Learned estimates of DFT results for possibly hypothetical materials:

InTa6C3Se6 (P-31m) | ML-DFT-r2SCAN | ρ(300 K): 80 μΩ·cm
BaAl2Si2 (Pnma) | ML-DFT-r2SCAN | ρ(300 K): 86 μΩ·cm
SrCa2Ag2Sn2 (R-3m) | ML-DFT-r2SCAN | ρ(300 K): 59 μΩ·cm
Pd7Se4 (P21212) | ML-DFT-r2SCAN | ρ(300 K): 95 μΩ·cm
PdCoAl4 (Pmma) | ML-DFT-PBEsol | ρ(300 K): 13.1 μΩ·cm
TbZn2Si2 (I4/mmm) | ML-DFT-r2SCAN | ρ(300 K): 18.7 μΩ·cm
ScPd2 (Immm) | ML-DFT-r2SCAN | ρ(300 K): 10.9 μΩ·cm
Mg2RuGa3 (P63/mmc) | ML-DFT-r2SCAN | ρ(300 K): 29.7 μΩ·cm